Machine-learning estimates, not calculations

formula, case, theory, remark, transition level above valence band (+1/0) [eV]
monoclinic HfO2, single In atom replacing Hf next to the Y_Hf substitutional defect, surrogate HSE06, shallow levels aren't counted, 0.28